Values estimated by a neural network for known or invented materials:

Within ML-r²SCAN+rVV10, cubic gallium antimonide (110) covered by rhombohedral rubidium iodate (11-20) is found to have an interface dipole of -1.07 eV.